Machine-learning estimates, not calculations

Within ML-predicted r2SCAN, O-site P with an adjacent O vacancy in the -1 charge state in MgO in Fm-3m (rock-salt) is found to have a migration barrier of 5.03 eV. Within surrogate HSE06, the Lu_Y-Mn_Y pair in cubic Y2O3 is found to have a binding energy of the complex formed via Lu_Y(0) + Mn_Y(+1) → Lu_Y–Mn_Y(+1) of 0.14 eV. W on Mo's site next to interstitial Mn in molybdenite (MoS2) in P63/mmc was studied in ML-predicted HSE06, where its binding energy (positive if they attract) (Fermi level at the conduction band's bottom) equals 0.05 eV. An interstitial H atom in the first coordination shell of the Sb-on-Al substitution in θ-Al2O3 in C2/m was studied in surrogate HSE06, where its pair binding energy for a Fermi level at the conduction band's bottom equals 0.13 eV. The Pt-on-C substitution with Ge on the C sublattice as its nearest neighbour in diamond was studied in ML-estimated HSE06, where its binding energy (positive if they attract) (Ge_C(0) + Pt_C(+1) → Ge_C–Pt_C(+1)) equals 0.02 eV. Fe on Hf's site next to S on O's site in monoclinic HfO2 in P21/c was studied in ML-estimated HSE06, where its defect-pair binding energy for Fe_Hf(0) + S_O(+4) → Fe_Hf–S_O(+4) equals 2.34 eV. Within surrogate HSE06, a Mg_Si substitution next to a Ni atom at an interstitial site in diamond cubic Si in Fd-3m is found to have a binding energy (positive if they attract) (Mg_Si(0) + Ni_i(0) → Mg_Si–Ni_i(0)) of 1.2 eV. The C interstitial, q = -2 in ZrSiO4 in I41/amd (zircon-type) was studied in ML-estimated r2SCAN, where its energy barrier for diffusion (excluding formation) equals 1.29 eV. Within ML-r2SCAN, vacancy-mediated Zn diffusion in ZrO2 in P42/nmc (tetragonal, on Zr's site, paired with a vacancy of Zr, charge -6) is found to have an energy barrier for diffusion (excluding formation) of 2.53 eV. One Fe atom in an interstitial position adjacent to one Cr atom in an interstitial position in zinc-blende ZnS was studied in ML-predicted HSE06 (remark: shallow levels aren't counted), where its transition level above valence band (0/-1) equals 3.31 eV. Within ML-HSE06, a single Sn atom replacing Ga and substitutional Nb on the Ga site on neighbouring sites in β-Ga2O3 (remark: shallow levels aren't counted) is found to have a +3/+2 level relative to the VBM of 2.46 eV. The Ta_Si-Ti_C complex in 4H-SiC in P63mc was studied in estimated HSE06, where its stabilization energy of the pair in Ta_Si(+1) + Ti_C(+2) → Ta_Si–Ti_C(+3) equals 0.01 eV. The Al_Si-As_Si complex in zinc-blende SiGe in F-43m (an ordered alloy) was studied in ML-HSE06, where its binding energy of the pair in charge state 0 equals 0.3 eV. Substitutional As on the Al sublattice paired with Y in place of one Al atom in wurtzite AlN was studied in ML-estimated HSE06, where its complex binding energy with E_F at the conduction band's bottom equals 0.62 eV. Within surrogate HSE06, a complex of a Ga_In substitution and interstitial Fe in bixbyite In2O3 in Ia-3 is found to have a binding energy (positive if they attract) (Fermi level at the host's own trapped hole's level) of 0.38 eV. An empty O lattice site in the first coordination shell of an interstitial F atom in wurtzite ZnO was studied in estimated HSE06 (remark: shallow levels aren't counted), where its +1/-1 charge-state transition energy above the VBM equals 2.29 eV.